Estimates for ideal, clean interfaces

Calculations on a cubic TbZn(100)/cubic ScS(100) junction with surrogate r2SCAN+rVV10 yield a separation work of 2.13 J/m^2.

Calculations on a tetragonal Zr2Ni(110)/rhombohedral TlBiTe2(01-12) junction with surrogate r2SCAN+rVV10 (remark: this method failed a lab check: work of separation) yield a separation work of 2.31 J/m^2.

Calculations on C2/m NbSb2(10-1) on Fm-3m ThN(100) with surrogate r2SCAN+rVV10 yield a separation work of 1.72 J/m^2.

With surrogate r2SCAN+rVV10, we obtain for Fm-3m CaS(100) on R-3m TlBiS2(10-11) a separation work of 0.41 J/m^2.

Calculations on a cubic SrHg(100)/tetragonal RuO2(110) junction with surrogate r2SCAN+rVV10 yield a separation work of 3.15 J/m^2.

Calculations on a tetragonal LaOBr(001)/tetragonal SrS2(001) junction with surrogate r2SCAN+rVV10 yield a separation work of 0.59 J/m^2.

With surrogate r2SCAN+rVV10, we obtain for a hexagonal Ta4AlC3(0001)/orthorhombic Rh2O3(001) junction (remark: this method failed a lab check: work of separation) a separation work of 4.96 J/m^2.

With surrogate r2SCAN+rVV10, we obtain for P6/mmm LaZn5(10-10) on Fd-3m Si(100) (remark: this method failed a lab check: work of separation) a separation work of 2.34 J/m^2.

With surrogate r2SCAN+rVV10, we obtain for an orthorhombic NiGe(001)/tetragonal YPO4(100) junction (remark: this method failed a lab check: work of separation) a separation work of 0.54 J/m^2.

With surrogate r2SCAN+rVV10, we obtain for a cubic LaH2(111)/tetragonal PrSF(001) junction (remark: this method failed a lab check: work of separation) a separation work of 1.07 J/m^2.

With surrogate r2SCAN+rVV10, we obtain for a hexagonal Pt2B(10-10)/cubic Co2FeAl(110) junction a separation work of 4.01 J/m^2.

With surrogate r2SCAN+rVV10, we obtain for an orthorhombic Ti2Se(110)/cubic NdPdBi(110) junction (remark: this method failed a lab check: work of separation) a separation work of 2.19 J/m^2.